Estimated by a model fitted to DFT

Calculations on the Re_Hf-Si_Hf complex in m-hafnium dioxide with ML-predicted HSE06 yield a binding energy for Re_Hf^× + Si_Hf′ → (Re_Hf–Si_Hf)′ (isolated defects minus complex) of 0.22 eV.